These calculated values have been blurred a little, so none is exact

{"compound": "monoclinic HfO2", "space_group": "P21/c, no. 14", "system": "Nb-vacancy pair (NbHf–VO)", "method": "approximate HSE", "binding energy (energy released on pairing) for Fermi energy at the conduction band edge [eV]": 0.42}